Estimates, from a fitted model

Columns: ML-estimated average atomic volume [Å³]; ML-estimated characteristic Debye temperature [K]; ML-estimated bulk modulus [GPa]
cesium phosphide (CsP3) (space group Pnma) 32 160 12.3
HfSiTaCo 15.4 360 196
yttrium gold germanide (YAu2Ge2) 19.2 210 105
P3H5SeN4Cl4O2 15.9 220 12.6
copper(II) bisulfate 11.1 360 30.9
Ba2AlCoP6O20 13.0 460 62
Cs5S7BSb2 34 130 15.1
Co3C10IO9 (space group P-1) 18.0 260 18.8
EuAsGa 25 240 48.4
Na2Lu2Fe2TeO10 11.7 450 147
samarium manganese nitride (Sm2MnN3) 13.6 420 159
K2HgAs4O12 (space group P21/c) 15.1 300 48.9
intermetallic InGa2Pd 18.3 250 89
In6Sc2PtS8 23 250 63
Ho2SnS5 20 300 84
Lu8N3VO25 12.6 330 106